ML estimates for materials that may not exist (not simulated directly).

ML-r²SCAN+rVV10 run on Hg₂BiSbSe₅ (No. 62), evaluated at temperature T = 300 K finished: constant-volume heat capacity = 1.43 MJ/(m³ K)